Predictions of a model fitted to DFT for real and hypothetical materials (not simulated directly)

We ran ML-r²SCAN+rVV10 on a film of Pb3O4(110) on RbIO3(11-20), fit 2 (remark: this method failed a lab check) and found that its work of separation is 0.28 J/m².